Machine-learning estimates, not calculations

The (S_O–K_i) defect complex in theta-aluminum(III) oxide was studied in ML-predicted HSE, where its complex binding energy for S_O (q = +2) + K_i (q = +1) ⇌ (S_O–K_i) (q = +3) (> 0 is attractive) equals -0.82 eV.
Within estimated HSE, diffusion of the In_C-Vac_C complex in 4H-carborundum (charge state -1) is found to have a migration barrier of 5.51 eV.